Calculated results with some random noise added

We ran approximate HSE06 on Zr on Ga's site next to Zr on Ga's site in beta-Ga2O3 (C2/m) and found that its binding energy (Fermi level at mid-gap) is -0.49 eV.
We ran approximate HSE06 on the first-neighbour pair formed by substitutional Mg on the Al site and Zn occupying one Al site in α-Al2O3 (R-3c) and found that its charge-conserving binding energy for Mg_Al(0) + Zn_Al(+1) → Mg_Al–Zn_Al(+1) is 0.27 eV.
When a S atom occupying an O site beside Ba in place of one Hf atom in m-HfO2 is calculated with approximate HSE06 (remark: Ba_Hf–S_O(+4) may not be converged; the host may rearrange around Ba_Hf(+1); a lower state of Ba_Hf(+1) may be missing; S_O(+8) may not be converged), the Fermi-level-dependent binding energy at the host's own trapped hole's level is 0.78 eV.
We ran approximate HSE06 on La atom at an interstitial site, q = +3 in Si (diamond-cubic) (remark: At the highest saddle the closed shell isn't the lowest electronic state; If the spin changes on the way, to 2 unpaired electrons, the barrier in r2SCAN could be as low as 0.94 eV; If the spin changes on the way, to 2 unpaired electrons, the barrier in HSE06 could be as low as 1.17 eV) and found that its hopping barrier for long-range diffusion (in all three dimensions) is 0.69 eV.
We ran approximate r2SCAN on Zr_Ti bound to a nearest-neighbour Ti vacancy in TiSi2 (C54) and found that its diffusion barrier (in all three dimensions) is 3.55 eV.
We ran approximate HSE06 on the first-neighbour pair formed by a vacancy left by a missing O atom and an empty O lattice site in wurtzite ZnO (P63mc) and found that its binding energy (positive if they attract) (v_O(0) + v_O(0) → v_O–v_O(0)) is 0.02 eV.
When W on In's site in bixbyite In2O3 (Ia-3) is calculated with approximate HSE06 (remark: at or just beyond a band edge in HSE06), the position of the +3/+2 level above the VBM is 3.49 eV.
When the H_i-H_i pair in diamond is calculated with approximate HSE06, the binding energy in the neutral charge state is 2.4 eV.
When lithium in place of one zinc atom next to a missing zinc atom in crystalline InGaZnO4, with Ga and Zn ordered in rows is calculated with approximate HSE06 (remark: the host may rearrange around Li_Zn–v_Zn(0); the host may rearrange around v_Zn(+1); a lower state of v_Zn(+1) may be missing), the binding energy of the pair in charge state 0 is 0.67 eV.
When the nearest-neighbour pair of the Si vacancy and Ti occupying one Si site in 4H-SiC is calculated with approximate HSE06 (remark: Ti_Si–v_Si(0) can rearrange into a lower defect; Ti_Si–v_Si can rearrange into a lower defect; v_Si can rearrange into a lower defect), the complex binding energy, Ti_Si(0) + v_Si(0) → Ti_Si–v_Si(0) is 0.12 eV.
We ran approximate HSE06 on an indium atom occupying a gallium site next to substitutional indium on the gallium sublattice in zinc-blende GaAs and found that its energy gain upon In_Ga(0) + In_Ga(0) → In_Ga–In_Ga(0) is -0.08 eV.
When the nearest-neighbour pair of the O monovacancy and a single B atom replacing Be in wurtzite BeO is calculated with approximate HSE06 (remark: B_Be–v_O(-3) can rearrange into a lower defect; B_Be–v_O can rearrange into a lower defect), the complex binding energy, B_Be(-3) + v_O(0) → B_Be–v_O(-3) is 2.2 eV.